Approximate values from a learned model for materials that may not exist (not first-principles results)

At the ML-r2SCAN+rVV10 level, a film of ilmenite-type CaSnO<sub>3</sub>(0001) on cubic BaSnO<sub>3</sub>(100), coincidence cell 4 (remark: this method failed a lab check) shows a work of separation of 1.64 J/m².
According to ML-r2SCAN+rVV10, Pnma LaCrO3(110) on P42/mnm SnO2(101), fit 3 (remark: this method failed a lab check) has a work of separation of 2.30 J/m².
At the ML-r2SCAN+rVV10 level, a film of hexagonal NbSi<sub>2</sub>(10-11) on sillenite-type Bi<sub>12</sub>GeO<sub>20</sub>(110) (remark: this method failed a lab check) shows a work of separation of 1.61 J/m².
At the ML-r2SCAN+rVV10 level, a film of cubic VN(100) on tetragonal HfH<sub>2</sub>(112) (remark: this method failed a lab check) shows a work of separation of 2.58 J/m².
At the ML-r2SCAN+rVV10 level, I4/mmm TiAl3(001) on F-43m ZnS(110) (remark: this method failed a lab check) shows a work of separation of 1.62 J/m².
According to ML-r2SCAN+rVV10, a film of rhombohedral Ni<sub>3</sub>Se<sub>2</sub>(10-11) on cubic InP(111)B (remark: this method failed a lab check) has a work of separation of 1.13 J/m².
According to ML-r2SCAN+rVV10, a film of cubic KCl(100) on rhombohedral RbDyO<sub>2</sub>(10-14), coincidence cell 2 (remark: this method failed a lab check) has a work of separation of 0.32 J/m².
According to ML-r2SCAN+rVV10, a film of α-CaF<sub>2</sub>(111) on rhombohedral Sr<sub>2</sub>NI(0001) (remark: this method failed a lab check) has a work of separation of 0.15 J/m².